Estimated by a model fitted to DFT

monoclinic GdTaO4(001) on orthorhombic FeAs2(010); estimated r²SCAN+rVV10; work of separation 0.95 J m⁻²
tetragonal ZrAl3(001) on orthorhombic TlAgTe(100); estimated r²SCAN+rVV10 (remark: this method failed a lab check: work of separation); work of separation 1.16 J m⁻²
hexagonal MoP(0001) on tetragonal CuAu(101); estimated r²SCAN+rVV10; work of separation 3.7 J m⁻²
Fm-3m Au(100) on Fm-3m KBr(100); estimated r²SCAN+rVV10 (remark: this method failed a lab check: work of separation); work of separation 0.43 J m⁻²
cubic LaH2(110) on hexagonal ThNi2(0001); estimated r²SCAN+rVV10; work of separation 2.38 J m⁻²
O-terminated delafossite-type PtCoO2(0001)–Ba(110) interface; estimated r²SCAN+rVV10 (remark: this method has passed no lab check, and failed one on pairs that react); work of separation 4.25 J m⁻²
tetragonal Mo2B(001) on cubic BN(100); estimated r²SCAN+rVV10 (remark: this method failed a lab check: work of separation); work of separation 4.47 J m⁻²
tetragonal SrWO4(001) on tetragonal BaTe3(001); estimated r²SCAN+rVV10; work of separation 0.34 J m⁻²
Fd-3m LaNi2(111) on Pmmn CuTe(001); estimated r²SCAN+rVV10; work of separation 1.54 J m⁻²
baryte-type BaSO4(100)–W(110) interface; estimated r²SCAN+rVV10 (remark: this method failed a lab check: a work of adhesion's change between two substrates); work of separation 0.74 J m⁻²
cubic VIr3(100) on tetragonal CaWO4(001); estimated r²SCAN+rVV10 (remark: this method failed a lab check: work of separation); work of separation 2.18 J m⁻²
rutile-type SnO2(100)–Cr(110) interface; estimated r²SCAN+rVV10 (remark: this method failed a lab check: a work of adhesion's change between two substrates); work of separation 3.97 J m⁻²
cubic Ag(111) on hexagonal NbN(10-11); estimated r²SCAN+rVV10; work of separation 2.59 J m⁻²
Fm-3m ThGe(100) on F-43m TaRuSb(110); estimated r²SCAN+rVV10 (remark: this method failed a lab check: work of separation); work of separation 2.31 J m⁻²
cubic PaIr3(100) on orthorhombic Pd3B(001); estimated r²SCAN+rVV10; work of separation 3.63 J m⁻²
Fm-3m Ac(111) on P6222 NbSi2(10-11); estimated r²SCAN+rVV10; work of separation 2.6 J m⁻²